formula & symmetry & system & theory & 90% thermal conductivity accumulation frequency [1/cm] \\
\hline
cervantite (SbO$_{2}$) & - & evaluated at temperature T = 300 K & ML-r2SCAN & 173 \\
triclinic Ba$_{3}$PoSeO$_{7}$ & #2 & evaluated at temperature T = 300 K & ML-r2SCAN & 273 \\
GaLaBa$_{2}$S$_{5}$ & Cmc2$_{1}$, #36 & at 300 kelvin & ML-r2SCAN+rVV10 & 109 \\
triclinic TlHfPS$_{5}$ & #2 & evaluated at temperature T = 300 K & ML-r2SCAN+rVV10 & 165 \\
rhombohedral TlRhSe$_{2}$ & #166 & evaluated at temperature T = 300 K & ML-r2SCAN+rVV10 & 151 \\
Sr3Co2IrO9 & C2 & at 300 K & ML-r2SCAN+U & 256 \\
tetragonal LiTcO$_{4}$ & #88 & evaluated at temperature T = 300 K & ML-r2SCAN & 260 \\
RaAs2Se5 & C2/c & at 300 K & ML-r2SCAN+rVV10 & 76 \\